Estimates for ideal, clean interfaces

Calculations on the LaSb(100)/Pd₁₃Te₃(100) interface with ML-estimated r2SCAN+rVV10 yield a work of separation of 2.34 J m⁻². With ML-estimated r2SCAN+rVV10, we obtain for the Ni(100)/Au(100) interface a work of separation of 3.41 J m⁻². With ML-estimated r2SCAN+rVV10, we obtain for Pm-3n Mo3Si(100) on Pm-3m TaIr3(100) a work of separation of 5.1 J m⁻². Calculations on the NbTe₂(20-1)/TiSi(110) interface with ML-estimated r2SCAN+rVV10 yield a work of separation of 0.94 J m⁻².